Estimated by a model fitted to DFT

We ran ML-r²SCAN+rVV10 on R-3m RbTbS2(10-14) on Pca21 ZrO2(210) and found that its interfacial work of separation is 1.1 J/m2.
When RbErO2(0001) grown on CdBr2(0001) is calculated with ML-r²SCAN+rVV10, the interfacial work of separation is 0.2 J/m2.
When Ba2SnO4(001) grown on BaZnF4(010) is calculated with ML-r²SCAN+rVV10, the interfacial work of separation is 0.7 J/m2.
When P6/mmm YbSi2(11-20) on Im-3m Nb(100) is calculated with ML-r²SCAN+rVV10, the interfacial work of separation is 3.7 J/m2.